Estimated by a model fitted to DFT

Pd₁₆S₇ (110)/IrSb₃ (110) stack by ML-r²SCAN+rVV10 (remark: this method failed a lab check: work of separation) => work of separation 2.5 J/m2
RuO₂ (100)/NbGa₃ (001) stack by ML-r²SCAN+rVV10 => work of separation 3.1 J/m2
Pm-3m TiRu(110) on Pm-3m Na3OCl(110) by ML-r²SCAN+rVV10 (remark: this method failed a lab check: work of separation) => work of separation 1.5 J/m2
P-31m Ta2N(10-10) on Fd-3m Gd2Ti2O7(100) by ML-r²SCAN+rVV10 (remark: this method failed a lab check: work of separation) => work of separation 2.3 J/m2
NbIr₃ (100)/InS (100) stack by ML-r²SCAN+rVV10 (remark: this method failed a lab check: work of separation) => work of separation 2.6 J/m2
Cu (111)/NdGa₂ (10-12) stack by ML-r²SCAN+rVV10 => work of separation 2.4 J/m2
In (001)/Zn₃Mo₂O₉ (001) stack by ML-r²SCAN+rVV10 (remark: this method failed a lab check: work of separation) => work of separation 0.5 J/m2
TbTe (100)/Ti₈C₅ (01-12) stack by ML-r²SCAN+rVV10 => work of separation 1.5 J/m2
SrHg (100)/Ca₂Sn (001) stack by ML-r²SCAN+rVV10 (remark: this method failed a lab check: work of separation) => work of separation 1.2 J/m2
Co₂MnSi (211)/TiAl₃ (001) stack by ML-r²SCAN+rVV10 => work of separation 4 J/m2
LaZn₅ (11-21)/W₂C (111) stack by ML-r²SCAN+rVV10 => work of separation 3.4 J/m2
GdSb (100)/4H SiC (0001)B stack by ML-r²SCAN+rVV10 (remark: this method failed a lab check: work of separation) => work of separation 2.4 J/m2
polar orthorhombic ZrO₂ (110)/CdZnTe₂ (100) [zincblende (110)] stack by ML-r²SCAN+rVV10 => work of separation 0.6 J/m2
Zr₂Si (101)/Ti₂O₃ (11-20) stack by ML-r²SCAN+rVV10 => work of separation 2.1 J/m2
Sb₂Te₃ (0001)/Lu₂Sn₂O₇ (110) stack by ML-r²SCAN+rVV10 => work of separation 0.4 J/m2
Pbcn W2C(010) on P4/mbm Mo3B2(100) by ML-r²SCAN+rVV10 => work of separation 5 J/m2